Within ML-DFT (r2SCAN), Sr$_{0.79}$Si$_{0.21}$O$_x$ glass (remark: a learned potential made the glass) is found to have a static dielectric constant of 12.4.
Within ML-DFT (r2SCAN), amorphous Si36Sb33Al22Au9 oxide (remark: a learned potential made the glass) is found to have a static dielectric constant of 7.7.
Within ML-DFT (r2SCAN), Sn$_{0.46}$Zn$_{0.39}$In$_{0.09}$Zr$_{0.06}$O$_{1.56}$ glass (remark: a learned potential made the glass) is found to have a static dielectric constant of 15.3.
Within ML-DFT (r2SCAN), Se$_{0.74}$Ge$_{0.14}$Sb$_{0.12}$ glass (remark: a learned potential made the glass) is found to have a static dielectric constant of 11.8.
Within ML-DFT (r2SCAN), Y$_{0.54}$Al$_{0.26}$Zr$_{0.2}$O$_{1.6}$ glass (remark: a learned potential made the glass) is found to have a static dielectric constant of 17.4.
Within ML-DFT (r2SCAN), amorphous Te86Ga14 oxide (remark: a learned potential made the glass) is found to have a static dielectric constant of 20.2.
amorphous Zr88Al6Zn6 oxide was studied in ML-DFT (r2SCAN) (remark: a learned potential made the glass), where its static dielectric constant equals 23.0.
amorphous Si56Al24Zn20 oxide was studied in ML-DFT (r2SCAN) (remark: a learned potential made the glass), where its static dielectric constant equals 5.94.
Within ML-DFT (r2SCAN), Si$_{0.6}$Zn$_{0.21}$Al$_{0.19}$O$_{1.7}$ glass (remark: a learned potential made the glass) is found to have a static dielectric constant of 5.76.
B$_{0.46}$Ta$_{0.32}$Si$_{0.22}$O$_{1.93}$ glass was studied in ML-DFT (r2SCAN) (remark: a learned potential made the glass), where its static dielectric constant equals 7.36.
Within ML-DFT (r2SCAN), Zr$_{0.73}$Ga$_{0.15}$Al$_{0.12}$O$_{1.86}$ glass (remark: a learned potential made the glass) is found to have a static dielectric constant of 20.2.
Within ML-DFT (r2SCAN), hafnium aluminum zirconium oxynitride glass (Hf$_{0.49}$Al$_{0.27}$Zr$_{0.24}$O$_{0.972}$N$_{0.596}$) (remark: a learned potential made the glass) is found to have a static dielectric constant of 21.2.
Hf$_{0.7}$Mg$_{0.2}$Ti$_{0.1}$O$_{1.8}$ glass was studied in ML-DFT (r2SCAN) (remark: a learned potential made the glass), where its static dielectric constant equals 18.8.
strontium zirconium yttrium oxynitride glass (Sr$_{0.44}$Zr$_{0.3}$Y$_{0.26}$O$_{0.572}$N$_{0.572}$) was studied in ML-DFT (r2SCAN) (remark: a learned potential made the glass), where its static dielectric constant equals 18.7.
amorphous Ga23Sb20Se57 was studied in ML-DFT (r2SCAN) (remark: a learned potential made the glass), where its static dielectric constant equals 18.8.
Within ML-DFT (r2SCAN), silicon niobium oxynitride glass (Si$_{0.73}$Nb$_{0.27}$O$_{0.854}$N$_{0.854}$) (remark: a learned potential made the glass) is found to have a static dielectric constant of 10.3.
Within ML-DFT (r2SCAN), S$_{0.64}$Se$_{0.32}$Ge$_{0.04}$ glass (remark: a learned potential made the glass) is found to have a static dielectric constant of 5.55.
amorphous As64In14Ge14P8 oxide was studied in ML-DFT (r2SCAN) (remark: a learned potential made the glass), where its static dielectric constant equals 8.6.
silicon zinc oxynitride glass (Si$_{0.63}$Zn$_{0.37}$O$_{1.165}$N$_{0.31}$) was studied in ML-DFT (r2SCAN) (remark: a learned potential made the glass), where its static dielectric constant equals 7.42.
Zr$_{0.64}$Al$_{0.36}$O$_{1.82}$ glass was studied in ML-DFT (r2SCAN) (remark: a learned potential made the glass), where its static dielectric constant equals 18.5.
amorphous V75Mo14Mg11 oxide was studied in ML-DFT (r2SCAN) (remark: a learned potential made the glass), where its static dielectric constant equals 16.0.
Within ML-DFT (r2SCAN), hafnium zirconium oxynitride glass (Hf$_{0.87}$Zr$_{0.13}$ON$_{0.667}$) (remark: a learned potential made the glass) is found to have a static dielectric constant of 24.8.
Within ML-DFT (r2SCAN), amorphous Ta92Si8 oxide (remark: a learned potential made the glass) is found to have a static dielectric constant of 17.1.
Within ML-DFT (r2SCAN), lead boron oxynitride glass (Pb$_{0.56}$B$_{0.44}$O$_{0.572}$N$_{0.432}$) (remark: a learned potential made the glass) is found to have a static dielectric constant of 17.6.